# Output of a DFT surrogate for real and hypothetical materials (not simulated directly)

[ML-r2SCAN+SOC] K2Ca2BiSb (P4mm): r2SCAN Eg w/ SOC = 1.47 eV
[ML-r2SCAN] GdOCl (P4/nmm): vibrational contribution to the free energy at 50 K = 44.0 meV/atom
[ML-r2SCAN] Mg2FeTe2Mo3O12 (C2/m), 300 K: c-axis lattice thermal conductivity = 3.00 W m⁻¹ K⁻¹
[ML-r2SCAN+rVV10 shifted to the HSE06 gap] C5H7F2NO2 (Pnma): refractive index in the long-wavelength limit = 1.563
[ML-r2SCAN] YZrCu2Ga2 (P-6m2): ε2 at 2 eV excluding the intraband (Drude) term = 14.8
[ML-r2SCAN+U] BaVNiTeO7 (Cc), 300 K: frequency ω at which the normalized cumulative κL reaches 50% = 51.3 cm⁻¹
[ML-r2SCAN] FeAl3N4 (Pm), 300 K: c-axis lattice thermal conductivity = 96 W m⁻¹ K⁻¹
[ML-r2SCAN+rVV10] BaMgGa3Se8 (Pmn21): θD = 197 K